Machine-learning estimates, not calculations

Crystal; Space group; Case; Functional; Remark; Result
romarchite (SnO); -; P_O-Si_O pair; surrogate HSE06; shallow levels aren't counted; +3/-1 charge-state transition energy above the VBM 0.56 eV
monoclinic ZrO2; P21/c; nearest-neighbour configuration of the Ni_i defect and Ba occupying one Zr site; ML-HSE06; shallow levels aren't counted; thermodynamic +1/0 level above the valence band 1.3 eV
h-BN; P63/mmc; interstitial H next to interstitial vanadium (V, which isn't a vacancy); estimated hybrid DFT (HSE06); shallow levels aren't counted; transition level above valence band (+1/0) 3.6 eV
zinc-blende InP; F-43m; one Al atom in place of a host In atom immediately neighbouring As on the In sublattice; ML-HSE06; shallow levels aren't counted; (+2/+1) level measured from the valence band maximum 0.58 eV
polar orthorhombic HfO2; -; Re-on-Hf substitution as a nearest neighbour of one W atom in place of a host Hf atom; surrogate HSE06; shallow levels aren't counted; position of the -5/-7 level above the VBM 5.69 eV
2H-AlN; -; Sn_Al-V_Al pair; ML-HSE06; shallow levels aren't counted; -1/-2 ionization level above the VBM 2.4 eV
quartz-type GeO2; -; 1NN complex of one S atom in place of a host O atom with substitutional Se on the O site; estimated HSE06; shallow levels aren't counted; ε(+1/0) − E_V 2.07 eV
cassiterite (SnO2); -; nearest-neighbor pair of La substituting for Sn and Be on the Sn site; ML-estimated HSE06; shallow levels aren't counted; ε(-2/-3) − E_V 2.31 eV